## ScIn3/InAlAs2(001)
ML-r²SCAN with HSE06 band edges results
remark: this method failed a lab check
electron Schottky barrier: 0.21 eV